Surrogate-model predictions

compound & symmetry & system & method & remark & result \\
\hline
polar orthorhombic HfO2 & Pca21 & Al on Hf's site next to Se on O's site & ML-HSE06 & - & pair binding energy (Al_Hf(-1) + Se_O(+4) → Al_Hf–Se_O(+3)) 3.05 eV \\
4H-SiC & #186 & vanadium diffusing interstitially, q=-1 & ML-DFT-r2SCAN & - & migration barrier 2.79 eV \\
monoclinic ZrO2 & - & F_O-O_i complex & ML-predicted HSE06 & shallow levels aren't counted & transition level above valence band (+1/-1) 1.95 eV \\
α-GaN & - & first-neighbour pair formed by B substituting for Ga and a single Cu interstitial & surrogate HSE06 & shallow levels aren't counted & +1/-1 charge-state transition energy above the VBM 2.97 eV \\